# Properties predicted by machine learning for materials that may not exist (not simulated directly)

According to ML-r²SCAN+rVV10, Ba₆Sb₂PTe [P2₁/c, #14] has a formation energy of -1.35 eV atom⁻¹.
At the ML-r²SCAN level, Ba3Ir on amorphous HfO2 (remark: a learned potential made the glass) shows an unrelaxed work of adhesion of 2.22 J/m².
According to ML-HSE, Mn₂Zn₃O₅ [Cmc2₁, #36] has an estimated band gap of 1.83 eV.
According to ML-r²SCAN, MgRh6Si3Bi [P-6m2] has an estimated band gap of 0.00 eV.
According to ML-r²SCAN with HSE06's shift, amorphous Si69B20Ca11 oxynitride with 93% N (remark: a learned potential made the glass; this method failed a lab check) has an estimated optical band gap (Tauc) of 4.39 eV.
According to ML-r²SCAN, the crystalline Ta₃NbN₄/amorphous HfO₂ interface (remark: a learned potential made the glass; this method failed a lab check) has an effective work function (EWF) of 4.62 eV.
At the ML-r²SCAN+rVV10 with HSE06 band edges level, hexagonal MoTe₂(0001) covered by CuTe(001) (remark: this method failed a lab check) shows an electron barrier height of 0.73 eV.
At the ML-HSE level, a N-for-O substitution in YTaO₄ (yttrium orthotantalate) [P1, #1] (remark: further charges may be stable) shows a (0/1−) acceptor level above the valence band of 1.99 eV.
According to ML-r²SCAN with HSE06 band edges, Cr on Zn's site in MgHgZn2S4 [I-42m] (remark: further charges may be stable) has a (1+/0) donor level above the valence band of 1.19 eV.
According to ML-r²SCAN+rVV10, P-3m1 MgI2(0001) on R-3m Sb2Te3(0001) (remark: this method failed a lab check) has a work per unit area to separate the interface into two free surfaces of 0.22 J/m².
According to ML-r²SCAN, PdTi₂N [Cmcm, #63] has a shear elastic modulus of 83 GPa.
According to ML-r²SCAN, CrTa₃Cu₂ [R3̄m, #166] has a shear elastic modulus of 72 GPa.
At the ML-HSE06+SOC level, AlSb₀.₁₂₅P₀.₈₇₅/GaP, pseudomorphic on In₀.₆₂₅Al₀.₃₇₅As(001) (remark: this method failed a lab check) shows a conduction band offset ΔEc (positive if lower in AlP₀.₈₇₅Sb₀.₁₂₅) of 0.05 eV.
At the ML-DD-RSH-CAM level, a Co-for-Mg substitution in MgCa₅S₆ [C2/m, #12] (remark: further charges may be stable) shows a (0/1−) acceptor level above the valence band of 3.12 eV.
At the ML-r²SCAN level, the amorphous SiO₂/HfO₂ interface modified by an oxide layer of 50 at.% B and 50 at.% Th on a cation basis (remark: a learned potential made the glass; this method failed a lab check; the HfO2 is largely crystalline) shows a threshold voltage shift of -0.330 V.
At the ML-HSE level, CdGeTeSe [P3m1, #156] shows an estimated band gap of 1.28 eV.
According to ML-r²SCAN, dilute-limit Cu incorporation in Pd (palladium) [I4/mmm, #139] has a solution enthalpy referenced to the pure solute element of -0.18 eV.
According to ML-HSE, a (101̄)-oriented surface of LaAsP₄ [P2₁/m, #11] (from the bulk band edges) has an ionization potential (IP) of 4.97 eV.
At the ML-r²SCAN level, a TiSi/c-BN(110) Schottky junction shows a γ_int of 2.87 J/m².
According to ML-r²SCANh, Ag₄Sm₃LaBaSe₉ [Pnma, #62] has an εs of 17.0.
According to ML-r²SCAN+rVV10 with HSE06 band edges, Pm-3m PbTiO3(110) on Pnma PbBr2(100), fit 3 has a valence band offset ΔEv (positive if lower in PbBr₂) of 0.45 eV.
At the ML-r²SCAN level, a (001)-oriented surface of La₅Pd₆Co₄Zr₂Y₃ [I4̄m2, #119] shows a work function φ of 2.87 eV.
At the ML-r²SCAN level, Mn₅VFe₂Si₅Au₆ [I4mm, #107] shows an estimated band gap of 0.00 eV.
According to ML-HSE, SrAl₂S₄ (strontium thioaluminate) [Fddd, #70] has an estimated band gap of 4.82 eV.